# Values estimated by a neural network for known or invented materials (not calculations)

According to ML-r2SCAN with HSE06 band edges, a S-on-N substitution (SN) in ScY5N6 [C2/m, #12] (remark: further charges may be stable) has a (+/0) thermodynamic transition level above the valence band edge of 1.05 eV.

At the ML model of a learned potential level, a-(SiO2)0.601(La2O3)0.231(Ta2O5)0.168 shows a density of 5.09 g/cm^3.

According to ML-r2SCAN+rVV10 with HSE06 band edges, the LaAlO3(01-12) [R-3c]/Gd2O3(110) [Ia-3] interface (remark: 4f levels left out) has an E_v(LaAlO3) - E_v(Gd2O3) of 0.78 eV.

According to ML-DFT (r2SCAN), Pd3NbTi4 [P4/mmm, #123] has a plasma energy ħω_p of 3.74 eV.

According to ML-r2SCAN with HSE06's shift, a-(Bi2O3)0.37(ZrO2)0.63 (remark: a learned potential made the glass; this method failed a lab check) has a predicted band gap energy by the Tauc method of 3.51 eV.

At the ML-HSE06+SOC level, the In0.5Al0.125Ga0.375As/In0.875Ga0.125As0.3125P0.6875 interface, coherently strained to (001)-oriented InAs (remark: this method failed a lab check) shows an E_c(In0.875Ga0.125As0.3125P0.6875) - E_c(In0.5Al0.125Ga0.375As) of 0.11 eV.

At the ML model of a dielectric-dependent hybrid+SOC level, the PbTiO3/NaNbO3 interface, coherently strained to (001)-oriented LSAT (remark: this method failed a lab check) shows an E_v(PbTiO3) - E_v(NaNbO3) of 1.46 eV.

According to ML-r2SCAN with HSE06 band edges, Ru on F-terminated diamond(111) (remark: this method failed a lab check) has an E_c − E_F at the interface of 1.19 eV.

According to ML-DFT (r2SCAN), ScNiIrSn [I-4m2] has a shear modulus μ of 63 GPa.

At the ML-DFT (r2SCAN) level, Au2Ga2Zn9Al3 [P2/m, #10] shows a predicted band-gap energy of 0.00 eV.

At the ML-DFT (r2SCAN) level, Ga4Ti2ZrC8N9 [P4mm, #99] shows a shear modulus μ of 34.7 GPa.

At the ML-hybrid DFT (HSE06) level, Sm2Hf3N6 [P21212, #18] shows an electronic contribution to the dielectric constant of 8.1.

At the ML-DFT (r2SCAN) level, Zr7CoTc17 [P-6] shows a compression modulus of 233 GPa.

According to ML-r2SCAN+rVV10 with HSE06 band edges, a Zr3Al3C5(0001) [P63/mmc]/CaF2(110) [Fm-3m] stack (remark: this method failed a lab check) has an E_c − E_F at the interface of 1.78 eV.

According to ML-r2SCAN+rVV10, RbNpTlBr6 [P21/c] has an enthalpy of formation of -1.58 eV atom⁻¹.

According to ML-DFT (r2SCAN), crystalline Au3Ta/amorphous ZrO2 (remark: a learned potential made the glass; this method failed a lab check) has an effective work function of 4.24 eV.

At the ML-r2SCAN+rVV10 level, BL PdI2O6 (remark: this method failed a lab check) shows an ideal work of separation of 0.803 J/m^2.

At the ML-DFT (r2SCAN) level, Cu3Ba7H17 [P31c, #159] shows a hole effective mass m_p* of 2.84 m0.

According to ML-r2SCAN+U+rVV10, the (010) surface of VSb3P6O24 [P1, #1] has an ionization energy of 7.77 eV.

At the ML-DFT (r2SCAN) level, Mg3Ir/amorphous HfO2 (remark: a learned potential made the glass; this method failed a lab check) shows an effective work function of 3.31 eV.

At the ML-r2SCAN+rVV10 level, BaMgGeO4 [Ama2] (remark: without LO-TO splitting) shows a maximum zone-center phonon frequency (no LO-TO splitting) of 821 cm-1.

At the ML-r2SCAN+rVV10 level, amorphous Hf49Ge34Si17 oxide (remark: a learned potential made the glass) shows a formation energy per atom (E_form) of -2.88 eV atom⁻¹.

According to ML-DFT (r2SCAN), the (100) surface of Sr2Ge3O8 [C2/m, #12] has an ionization energy of 2.69 eV.

At the ML-DFT (r2SCAN) level, the Li–Mn antisite pair in Mn4Ti2Nd2Li2O15 [P21/m, #11] (charge: 0) shows a defect formation energy E_form of a closely spaced antisite pair of 0.90 eV.